Rough figures, taken from calculations and perturbed at random.

Within approximate HSE06 + SOC, the VBM of Zn₀.₃₇₅Cd₀.₆₂₅Se relative to CdS₀.₅₆₂₅Se₀.₄₃₇₅ for the interface of ZnCdSe (Zn content 37.5%) with CdSSe (Se content 43.75%) on a (001) InP substrate comes to about 0.3 eV.
The short answer is that the approximate HSE06 + SOC VBM of Si₀.₉₃₇₅Ge₀.₀₆₂₅ relative to Si₀.₇₅Ge₀.₂₅ for Si0.9375Ge0.0625/Si0.75Ge0.25 on Ge(001) is about -0.2 eV.
The approximate HSE06 + SOC value of the VBM of InAs relative to In₀.₆₈₇₅Al₀.₁₂₅Ga₀.₁₈₇₅As for the interface of InAs with In₀.₆₈₇₅Al₀.₁₂₅Ga₀.₁₈₇₅As on a (001) InAs substrate is -0.2 eV.
For the interface of InAlP (In content 43.75%) with GaAs on a (110) GaAs substrate, the approximate HSE06 + SOC VBM of In₀.₄₃₇₅Al₀.₅₆₂₅P relative to GaAs is about -0.8 eV.
The short answer is that the approximate HSE06 + SOC VBM of GaAs₀.₅Sb₀.₅ relative to In₀.₅₆₂₅Al₀.₄₃₇₅As for GaAs0.5Sb0.5/In0.5625Al0.4375As on InP(001) is 0.6 eV.
In the approximate HSE06 + SOC description of the interface of Zn₀.₁₂₅Cd₀.₄₃₇₅Mg₀.₄₃₇₅S with ZnS₀.₃₁₂₅Se₀.₅Te₀.₁₈₇₅ on a (001) GaAs substrate, the VBM of Zn₀.₁₂₅Cd₀.₄₃₇₅Mg₀.₄₃₇₅S relative to ZnS₀.₃₁₂₅Se₀.₅Te₀.₁₈₇₅ is -1.30 eV.
According to approximate HSE06 + SOC, the VBM of In₀.₅Ga₀.₅P relative to Al₀.₀₆₂₅Ga₀.₉₃₇₅As for the interface of InGaP (In content 50%) with AlGaAs (Al content 6.25%) on a (001) GaAs substrate equals -0.4 eV.
Within approximate HSE06 + SOC, the VBM of In₀.₇₅Al₀.₂₅As relative to InAs₀.₆₂₅P₀.₃₇₅ for the interface of InAlAs (In content 75%) with InAsP (P content 37.5%) on a (001) In₀.₈₁₂₅Ga₀.₁₈₇₅As substrate comes to about 0.00 eV.
In the case of the interface of Hg₀.₃₁₂₅Cd₀.₁₂₅Mg₀.₅₆₂₅S₀.₄₃₇₅Se₀.₅₆₂₅ with GaAsSb (Sb content 62.5%) on a (110) InP substrate, the VBM of Hg₀.₃₁₂₅Cd₀.₁₂₅Mg₀.₅₆₂₅S₀.₄₃₇₅Se₀.₅₆₂₅ relative to GaAs₀.₃₇₅Sb₀.₆₂₅ from approximate HSE06 + SOC is -1.74 eV.
